Surrogate-model predictions

cubic LaRh2(110)/rhombohedral SrCN2(01-12); estimated r²SCAN+rVV10 (remark: this method failed a lab check: work of separation); W_sep: 1.2 J/m²
tetragonal NbPd3(112)/tetragonal TaO2(110); estimated r²SCAN+rVV10; W_sep: 1.9 J/m²
cubic LaZn(110)/cubic NbN(100); estimated r²SCAN+rVV10; W_sep: 2.1 J/m²
Cmcm NbB(111) on Fm-3m SrSe(100); estimated r²SCAN+rVV10 (remark: this method failed a lab check: work of separation); W_sep: 1.2 J/m²
cubic FeNi3(110)/orthorhombic LaYO3(100); estimated r²SCAN+rVV10 (remark: this method failed a lab check: work of separation); W_sep: 2.2 J/m²
interface between La(001) and TiAl-terminated Ti3AlC(111) (antiperovskite structure); estimated r²SCAN+rVV10 (remark: this method has passed no lab check, and failed one on pairs that react); W_sep: 2.5 J/m²
interface between Li(110) and Al2SiO5(001) (andalusite structure); estimated r²SCAN+rVV10 (remark: this method failed a lab check: a work of adhesion's change between two substrates); W_sep: 1.6 J/m²
Cmcm TiSi2(010) on Fd-3m HfMo2(100); estimated r²SCAN+rVV10; W_sep: 4.2 J/m²
Fm-3m VN(100) on P6/mmm YCu5(10-10); estimated r²SCAN+rVV10; W_sep: 2 J/m²
Pm-3m PrHg(110) on Fm-3m CaF2(110); estimated r²SCAN+rVV10 (remark: this method failed a lab check: work of separation); W_sep: 1.1 J/m²
cubic Ir(111)/cubic CoSi2(111); estimated r²SCAN+rVV10; W_sep: 4.5 J/m²
cubic Co2MnSi(110)/tetragonal AgIn5Se8(001); estimated r²SCAN+rVV10 (remark: this method failed a lab check: work of separation); W_sep: 1.4 J/m²
cubic ScPd3(100)/orthorhombic Nb2C(011); estimated r²SCAN+rVV10; W_sep: 3.2 J/m²
interface between Cu(001) and B2O3(01−11) (trigonal boria structure); estimated r²SCAN+rVV10 (remark: this method failed a lab check: a work of adhesion's change between two substrates); W_sep: 0.4 J/m²
orthorhombic SrSnO3(001)/tetragonal CuGaS2(101); estimated r²SCAN+rVV10; W_sep: 1.4 J/m²
rutile-type IrO2(100)/tetragonal Pd4Se(110); estimated r²SCAN+rVV10; W_sep: 2.6 J/m²
orthorhombic MoGe2(001)/orthorhombic WTe2(001); estimated r²SCAN+rVV10; W_sep: 1.3 J/m²
orthorhombic Cu3Ge(001)/orthorhombic AlGaN2(010) [wurtzite (10-10)]; estimated r²SCAN+rVV10 (remark: this method failed a lab check: work of separation); W_sep: 1.7 J/m²
monoclinic Pd5B2(100)/cubic LaZn(110); estimated r²SCAN+rVV10; W_sep: 3.1 J/m²
hexagonal ZnO(0001)B/rhombohedral Ge4As2Te7(0001); estimated r²SCAN+rVV10; W_sep: 0.7 J/m²
Pm-3m VIr3(111) on Fd-3m YRh2(111); estimated r²SCAN+rVV10; W_sep: 4.2 J/m²
Fm-3m RbBr(110) on I-42d MgSiAs2(110); estimated r²SCAN+rVV10; W_sep: 0.3 J/m²
interface between Pt(111) and Si-terminated La2SiO5(010) (X1 oxyorthosilicate structure); estimated r²SCAN+rVV10 (remark: this method failed a lab check: a work of adhesion's change between two substrates); W_sep: 1 J/m²
trigonal IrGe4(0001)/trigonal PtSe2(0001); estimated r²SCAN+rVV10; W_sep: 1 J/m²
orthorhombic Ru2Si(010)/cubic CdTe(110); estimated r²SCAN+rVV10 (remark: this method failed a lab check: work of separation); W_sep: 1.5 J/m²
hexagonal Re(0001)/β-TeO3(0001); estimated r²SCAN+rVV10 (remark: this method failed a lab check: work of separation); W_sep: 5.6 J/m²
cubic YB12(111)/cubic HfB12(111); estimated r²SCAN+rVV10; W_sep: 6.6 J/m²
hexagonal AlB2(0001)/cubic InAs(111)A; estimated r²SCAN+rVV10 (remark: this method failed a lab check: work of separation); W_sep: 1 J/m²
tetragonal CuAlS2(110)/monoclinic Lu2WO6(001); estimated r²SCAN+rVV10; W_sep: 1.6 J/m²
interface between RuAl(110) and Y2Si2O7(110) (thortveitite structure); estimated r²SCAN+rVV10 (remark: this method failed a lab check: a work of adhesion's change between two substrates); W_sep: 1.1 J/m²
Pm-3m Sr3SnO(110) on Pm-3n Mo3Ge(100); estimated r²SCAN+rVV10; W_sep: 1.7 J/m²
Fd-3m C(110) on Fm-3m GeTe(111); estimated r²SCAN+rVV10; W_sep: 1.8 J/m²